Q: What does ML-r2SCAN with HSE06 band edges give for a selenium-on-phosphorus substitution (Se_P) in magnesium gallium phosphide MgGa2P2 (#194) (growth conditions most conducive to defect formation) (remark: further charges may be stable)?
A: The defect formation enthalpy with the Fermi energy at midgap is 1.42 eV.

Task: estimate the ML-r2SCAN with HSE06 band edges result for an iron vacancy (V_Fe) in As3Ba2Fe3S19 (#160) (growth conditions most conducive to defect formation) (remark: further charges may be stable).
Answer: defect formation enthalpy with the Fermi energy at midgap 0.97 eV

Q: What does ML-r2SCAN with HSE06 band edges give for a Nd dopant on an In site in Sc3InS6 (R3, No. 146) (growth conditions giving the lowest defect formation energy) (remark: further charges may be stable)?
A: The defect formation enthalpy with the Fermi energy at midgap is 0.51 eV.

Task: estimate the ML model of the study of a defect (r2SCAN+rVV10, against HSE06's band edges) result for a zinc interstitial (Zn_i) in gallium aluminum antimonide GaAl4Sb5 (#36) (remark: further charges may be stable).
Answer: defect formation enthalpy at mid-gap EF under the growth conditions most favourable to the defect 2.05 eV

Q: What does an ML model of the study of a defect (r2SCAN, against HSE06's band edges) give for a zirconium-on-yttrium substitution (Zr_Y) in Ge2O7Y2 (#227) (remark: further charges may be stable)?
A: The defect formation enthalpy at mid-gap EF under the growth conditions most favourable to the defect is -0.20 eV.

Task: estimate the ML-r2SCAN+rVV10 with HSE06 band edges result for a sulfur vacancy (V_S) in lanthanum copper sulfide LaCuS2 (#14) (growth conditions most conducive to defect formation) (remark: further charges may be stable).
Answer: defect formation enthalpy with the Fermi energy at midgap 2.63 eV

Task: estimate the ML-r2SCAN with HSE06 band edges result for a magnesium vacancy (V_Mg) in zinc magnesium oxide Zn2MgO3 (#44) (growth conditions most conducive to defect formation) (remark: further charges may be stable).
Answer: defect formation enthalpy with the Fermi energy at midgap 3.90 eV

Task: estimate the ML-r2SCAN with HSE06 band edges result for a nitrogen-on-oxygen substitution (N_O) in BiO6SbSn (#163) (growth conditions most conducive to defect formation) (remark: further charges may be stable).
Answer: defect formation enthalpy with the Fermi energy at midgap 2.84 eV